Within ML-DFT-PBEsol, orthorhombic Hf4TlN2 in Cmcm, No. 63 is found to have a shear modulus of 88 GPa.

hexagonal Ti3C2As in P6_3/mmc, No. 194 was studied in ML-DFT-r2SCAN, where its plasma frequency equals 4.4 eV.

The (130) face of orthorhombic Zn2NiO3 in Imm2, No. 44 was studied in ML-DFT-r2SCAN, where its VBM depth below vacuum equals 5.1 eV.

rhombohedral Sc5RhIr4 in R-3, No. 148 was studied in ML-DFT-r2SCAN, where its B0 equals 173 GPa.

Within ML-r2SCAN with HSE06 band edges, a Pt3Zn/H-terminated diamond(001) stack (remark: this method failed a lab check) is found to have an n-type barrier height of 4.9 eV.

tetragonal Ca2Mg2P2O in I4/mmm, No. 139 was studied in ML-DFT-r2SCAN, where its static k value equals 18.

Within ML-DFT-HSE06, monoclinic Rb3Ti2Si2O8(PO4) in Cc, No. 9 is found to have a formation energy of -2.8 eV per atom.

double-layer Pb2Bi2S5 was studied in ML-r2SCAN+rVV10 (remark: this method failed a lab check), where its separation work equals 0.29 J m-2.